Compound & Space group & Case & Functional & Remark & Result \\
\hline
a-Ge$_{0.06}$Se$_{0.21}$S$_{0.73}$ & - & - & ML-r²SCAN & a learned potential made the glass & total dielectric constant (electronic + ionic) 5.23 \\
Ca$_5$YTi$_4$ZnRh$_3$ & P1, no. 1 & - & ML-r²SCAN, from the Fermi surface & - & mean plasma frequency 1.67 eV \\
NaSb(PO$_4$)$_2$ & R$\bar{3}$, no. 148 & at 300 K & ML-r²SCAN & - & κ$_{lat}$ without phonon-isotope scattering 2.13 W/mK \\
P impurity in Cu at T = 900 K & - & - & ML-r²SCAN & - & Gibbs energy of GB segregation -0.83 eV \\
BiScO$_3$–SrSnO$_3$ heterointerface on a (001) LaScO$_3$ substrate & - & - & an ML model of a dielectric-dependent hybrid with spin–orbit coupling & this method failed a lab check & electron barrier from the first layer into the second layer -0.55 eV \\
NbPt$_2$/Si (001) Schottky junction, with interfacial As & - & - & ML-r²SCAN with HSE06 band edges & this method failed a lab check & n-SBH 0.51 eV \\
indium (In) & C2/m, no. 12 & dilute Fe dopant & ML-r²SCAN+rVV10 & - & dissolution energy from the elemental solute 1.44 eV \\
Nb$_2$GaC (0001)/tetragonal GeO$_2$ (100) contact & - & - & ML-r²SCAN+rVV10 with HSE06 band edges & this method failed a lab check & n-SBH -0.05 eV \\
TlGaCoI$_3$ & P2$_1$/m, no. 11 & - & ML-HSE06, on the structure from r²SCAN+rVV10 & - & ε$_∞$ (HSE06) 6.33 \\
SrCaS2 & P4/nmm & interstitial Ca, in the growth that favours it most & ML-r²SCAN+rVV10 with HSE06 band edges & further charges may be stable & formation energy (E$_F$ = E$_g$/2) 1.25 eV \\
Ba3Ag2Ge4 & C2/m & (31-2) surface & ML-GGA-PBEsol & - & surface energy σ 0.66 J/m² \\
LiBe$_2$BiTe & I2$_1$2$_1$2$_1$, no. 24 & - & ML-HSE & - & estimated energy band gap 1.73 eV \\
AcMoN$_3$ & Ama2, no. 40 & - & ML-r²SCAN & - & valence-band hole effective mass 1.27 m₀ \\
LaTeAg4 & Cmcm & (112) surface & ML-r²SCAN & - & r²SCAN ΔE$_{ads}$(H) -0.26 eV \\
largely disordered RuTl on amorphous Al2O3 & - & - & ML-r²SCAN & a learned potential made the glass; this method failed a lab check & effective work function 4.06 eV \\
MgPd$_3$O$_7$ & R$\bar{3}$, no. 148 & - & ML-HSE & without LO-TO splitting & highest optical phonon frequency at Γ 643 cm-1 \\
ThBi3Te2IO10 & P-1 & (001) surface & ML-r²SCAN & - & ionization energy 5.54 eV \\
Ga$_5$Ge$_2$ (010) surface & Cmce, no. 64 & - & ML-r²SCAN & - & surface energy σ 0.72 J/m² \\
V$_2$Ni$_{21}$B$_6$ & Amm2, no. 38 & - & ML-r²SCAN & - & estimated energy band gap 0.00 eV \\
Li$_3$AgTe$_2$ & Ibam, no. 72 & - & ML-r²SCAN & - & mean κ$_{lat}$ at 300 K with no phonon–isotope scattering (r2SCAN phonon BTE) 1.23 W/mK \\
CaGe(TeO4)3 & R3c & - & ML-r²SCAN & without LO-TO splitting & highest optical phonon frequency at Γ 892 cm-1 \\
a-As$_{0.18}$Sb$_{0.22}$Te$_{0.2}$Se$_{0.4}$ & - & - & ML-r²SCAN+rVV10 & a learned potential made the glass & Young's modulus (Y) 18.3 GPa \\
gallium(III) oxide (Ga$_2$O$_3$) & R$\bar{3}$c, no. 167 & O vacancy hopping, ion charge: -2, path: the easiest & ML-r²SCAN on a learned potential's paths & - & migration energy 1.43 eV \\
K (110)/ZrOS (110) contact & - & - & ML-r²SCAN+rVV10 with HSE06 band edges & this method failed a lab check & n-SBH 0.41 eV \\
Ca$_2$HfO$_4$ & Pbam, no. 55 & Ti-for-Ca substitution & ML-r²SCAN with HSE06 band edges & further charges may be stable & (+/0) thermodynamic transition level above the valence band edge 4.49 eV \\
Sc$_3$TiP$_4$ & Cmmm, no. 65 & - & ML-r²SCAN & - & electrical resistivity at 300 K 17.3 μΩ-cm \\
Rb$_2$ThO$_3$ & C2/m, no. 12 & - & ML-r²SCAN & - & estimated energy band gap 3.99 eV \\
ScFe$_2$SiC & Cmcm, no. 63 & - & ML-r²SCAN & - & formation energy from the elements -0.43 eV per atom \\
a-In$_{0.75}$Te$_{0.25}$O$_{1.625}$ & - & - & ML-r²SCAN+rVV10 & a learned potential made the glass & Young's modulus (Y) 86 GPa \\
IrS & P-6m2 & (0001) surface & ML-r²SCAN & - & work function Φ 5.62 eV \\
beryllium sulfide (BeS) & F$\bar{4}$3m, no. 216 & S monovacancy & ML-DD-RSH-CAM & further charges may be stable & (+/0) thermodynamic transition level above the valence band edge 2.86 eV \\
RuSc$_2$VN$_4$ & P2$_1$/c, no. 14 & - & ML-r²SCAN & - & formation energy from the elements -1.37 eV per atom \\